# Properties predicted by machine learning for known or invented materials (not calculations)

HgAg₂GeTe₂S₂ in C2, Ga at an interstitial site / an ML model of the study of a defect (r2SCAN+rVV10, against HSE06's band edges) (remark: further charges may be stable) / formation energy of the defect with the Fermi level at mid-gap, under growth conditions that favour it: 1.7 eV
Ca3WO6 in R-3, Na on Ca's site, in the growth that favours it most / ML-r2SCAN with HSE06 band edges (remark: further charges may be stable) / midgap formation energy: 0.4 eV
Y3AlO6 in Cmc21, Mg on Al's site, in the growth that favours it most / ML-r2SCAN with HSE06 band edges (remark: further charges may be stable) / midgap formation energy: -0.3 eV
indium monophosphide in F4̄3m, In-site Mg / an ML model of the study of a defect (r2SCAN+rVV10, against HSE06's band edges) (remark: further charges may be stable) / formation energy of the defect with the Fermi level at mid-gap, under growth conditions that favour it: 0.5 eV
magnesium orthotellurate in R3̄, O self-interstitial, in the growth regime where the defect forms most readily / ML-r2SCAN with HSE06 band edges (remark: further charges may be stable) / midgap formation energy: 3.4 eV
ZnAg₂GeTe₄ in I4̄, Ag monovacancy, in the growth regime where the defect forms most readily / ML-r2SCAN+rVV10 with HSE06 band edges (remark: further charges may be stable) / midgap formation energy: 0.0 eV
Ga₇CN₈ in Cm, Ga-site La / an ML model of the study of a defect (r2SCAN, against HSE06's band edges) (remark: further charges may be stable) / formation energy of the defect with the Fermi level at mid-gap, under growth conditions that favour it: 2.3 eV
LaSrSbTe in R3m, La-site Hf, in the growth regime where the defect forms most readily / ML-r2SCAN+rVV10 with HSE06 band edges (remark: further charges may be stable) / midgap formation energy: 0.8 eV
GaVO4 in P2/c, V vacancy, in the growth that favours it most / ML-r2SCAN with HSE06 band edges (remark: further charges may be stable) / midgap formation energy: 7.3 eV
Ti₄Lu₂O₁₁ in C2/c, Ti-site Cr, in the growth regime where the defect forms most readily / ML-r2SCAN with HSE06 band edges (remark: further charges may be stable) / midgap formation energy: 0.3 eV
RaTeS3 in Pnma, S vacancy, in the growth that favours it most / ML-r2SCAN+rVV10 with HSE06 band edges (remark: further charges may be stable) / midgap formation energy: 0.8 eV
zirconium orthogermanate in I4₁/a, Zr-site Cu, in the growth regime where the defect forms most readily / ML-r2SCAN with HSE06 band edges (remark: further charges may be stable) / midgap formation energy: 1.8 eV
Zn₃Mg₃YLaSb₆ in P2₁, Ba at an interstitial site, in the growth regime where the defect forms most readily / ML-r2SCAN with HSE06 band edges (remark: further charges may be stable) / midgap formation energy: 3.4 eV
LiSi₂N₃ in Cmc2₁, Li-site Mg, in the growth regime where the defect forms most readily / ML-r2SCAN with HSE06 band edges (remark: further charges may be stable) / midgap formation energy: 0.5 eV
Ta2Al2Ni5O16 in P2, Be on Al's site, in the growth that favours it most / ML-r2SCAN with HSE06 band edges (remark: further charges may be stable) / midgap formation energy: 1.3 eV
gallium sesquitelluride in Cc, Te-site O, in the growth regime where the defect forms most readily / ML-r2SCAN+rVV10 with HSE06 band edges (remark: further charges may be stable) / midgap formation energy: 1.1 eV